| Compound | Symmetry | Method | Predicted Eg (direct) [eV] |
|---|---|---|---|
| Li2UF6 | P-31m | ML-r2SCAN+U | 1.97 |